ML-HSE06 gives YBi2O4F [P4/mmm] a predicted minimum vertical band gap in the presence of SOC of 2.55 eV.